Surrogate-model predictions

Compound  Space group  Case  Theory  Result
GaAs  F-43m  migration of interstitial chromium, zinc-blende, charge +2  ML-r2SCAN  rate-limiting migration barrier 0.63 eV
HfO2  Pca21  complex of an In_Hf substitution and a Zr_Hf substitution  estimated HSE06  binding energy for all-neutral constituents -0.01 eV